Estimates, from a fitted model

For each compound: ML-estimated band gap [eV]; ML-estimated static dielectric constant ε(0)
Nd2ZnSe4: 1.9 16.0
Rb2S0.3Se0.7F6: 4.8 5.6
Ba5P6Si2: 1.4 16.0
Cu2AsBrO4: 2.4 7.8
Rb4SiSe4: 2.8 7.2
BaSnAs2: 0.67 17.7
GaI2.82Ta0.18O9: 3.9 11.1
CuC0.952S0.94N0.952Br0.06: 3.8 5.2
Fe0.776V0.194O2: 1.2 17.1
InHg4As2.33Br3.67: 1.7 17.8
CeCuSnSe4: 1.2 16.3
RbPb2F5: 5.2 23.9
CaMo3Cl20: 2.3 5.6
NbAsTeO2: 0.9 46.5
Ga0.71In0.29As0.9Sb0.1: 0.9 14.3
Gd0.8Y0.2NbSr2O6: 4.1 31.5
ordered WSe1.25S0.75: 1.8 12.1
tetragonal Y2SnBe2O7 (P-421m): 5.1 12.6
K0.04Rb0.96LaS2: 3.8 10.9
SbBV2O8: 2.1 11.6
Mg3Sb2GeSe8: 1.4 21.8
Ca2CdO2F2: 5.0 12.3
TbAg0.96Li0.04Te2: 1.2 17.7
As4Cr2O13: 3.0 8.1
FeAsO3: 2.2 9.2
K0.2Ag0.8Br: 2.7 8.9
hexagonal Ca2W3O8 (P63mc): 1.2 13.6
K2PdBr6 (potassium hexabromopalladate(IV)): 1.6 8.4
Ba2GeSe3.3Te0.7: 1.8 12.3
RbAl0.9In0.1Se2: 3.0 7.6
Cu2PtGeSe4: 1.0 14.3
Fm-3m Ce0.99Gd0.01O2: 3.2 23.6